ML-r²SCAN predicts that GeLaPd in P6̄m2, hexagonal has a unscreened plasma energy of free electrons of 3.82 eV.
ML-r²SCAN predicts that Al₃HfRh₂Sn₂ in Pm, monoclinic has an elastic constant (C66) of 54.9 GPa.